ML estimates for materials that may not exist:

Li4UO5 (I4/m), N on O's site by ML-r²SCAN with HSE06 band edges (remark: further charges may be stable) => trap level E_t − E_v (0/+) 1.0 eV
monoclinic zinc metasilicate (C2/c), Si self-interstitial by ML-r²SCAN with HSE06 band edges (remark: further charges may be stable) => trap level E_t − E_v (0/+) 4.5 eV
hexagonal AgAuFe₂O₄ (P-6m2), H at an interstitial site by ML-HSE06 (remark: further charges may be stable) => trap level E_t − E_v (0/+) 1.2 eV
In6TeO12 (R-3), Sb on Te's site by ML-DD-RSH-CAM (remark: further charges may be stable) => trap level E_t − E_v (0/+) 1.0 eV
orthorhombic K₃In₂Sb₃ (Cmcm), Te-for-Sb substitution by ML-HSE06 (remark: further charges may be stable) => trap level E_t − E_v (0/+) 0.6 eV
MgZnS2 (P-4m2), Al on Zn's site by ML-HSE06 (remark: further charges may be stable) => trap level E_t − E_v (0/+) 3.8 eV
tetragonal MgBeSe₂ (I-42d), Ni-for-Mg substitution by ML-DD-RSH-CAM (remark: further charges may be stable) => trap level E_t − E_v (0/+) 0.8 eV
BaSrGeO4 (P21/m), S on O's site by ML-HSE06 (remark: further charges may be stable) => trap level E_t − E_v (0/+) 1.3 eV
monoclinic NaVO₂F₂ (P2₁), H at an interstitial site by ML-r²SCAN with HSE06 band edges (remark: further charges may be stable) => trap level E_t − E_v (0/+) 2.7 eV
Sr2ScPaO6 (P21/c), interstitial Sc by ML-r²SCAN with HSE06 band edges (remark: further charges may be stable) => trap level E_t − E_v (0/+) 4.4 eV
KCu2NbSe4 (Ama2), Ni on Cu's site by ML-HSE06 (remark: further charges may be stable) => trap level E_t − E_v (0/+) 0.4 eV
trigonal RbKNaAs (P-3m1), As vacancy defect by ML-DD-RSH-CAM (remark: further charges may be stable) => trap level E_t − E_v (0/+) 1.4 eV
rhombohedral Rb₆PoO₆ (R-3), Rb-on-Po antisite by ML-HSE06 (remark: further charges may be stable) => trap level E_t − E_v (0/+) 1.0 eV
tetragonal CdNiO₂ (I-42d), Gd-for-Ni substitution by ML-HSE06 (remark: further charges may be stable; 4f levels left out) => trap level E_t − E_v (0/+) 1.4 eV
cubic AgSc₅S₈ (F-43m), S-on-Sc antisite by ML-HSE06 (remark: further charges may be stable) => trap level E_t − E_v (0/+) 0.8 eV
perovskite bismuth indate (Pna2₁), S-for-O substitution by ML-r²SCAN with HSE06 band edges (remark: further charges may be stable) => trap level E_t − E_v (0/+) 1.0 eV
rhombohedral tribarium phosphate (R-3m), O self-interstitial by ML-HSE06 (remark: further charges may be stable) => trap level E_t − E_v (0/+) 1.0 eV
cubic ordered Zn₀.₁₂₅Cd₀.₈₇₅Se (F-43m), Se-on-Cd antisite by ML-HSE06 (remark: further charges may be stable) => trap level E_t − E_v (0/+) 0.5 eV
monoclinic CaFeSiO₅ (C2/c), N-for-O substitution by ML-HSE06 (remark: further charges may be stable) => trap level E_t − E_v (0/+) 0.9 eV
trigonal RaCdZn₂O₂Se₂ (P3m1), vanadium-for-Zn substitution by ML-r²SCAN with HSE06 band edges (remark: further charges may be stable) => trap level E_t − E_v (0/+) 1.9 eV
cubic Sc₄C₃ (I-43d), P-for-C substitution by ML-r²SCAN with HSE06 band edges (remark: further charges may be stable) => trap level E_t − E_v (0/+) 1.0 eV
LaP5O14 (C2/c), O vacancy by ML-HSE06 (remark: further charges may be stable) => trap level E_t − E_v (0/+) 2.4 eV
monoclinic silver vanadium trioxide (Cm), Cd-for-Ag substitution by ML-r²SCAN with HSE06 band edges (remark: further charges may be stable) => trap level E_t − E_v (0/+) 2.1 eV
Mg3ZnO4 (Cm), N on O's site by ML-r²SCAN with HSE06 band edges (remark: further charges may be stable) => trap level E_t − E_v (0/+) 0.9 eV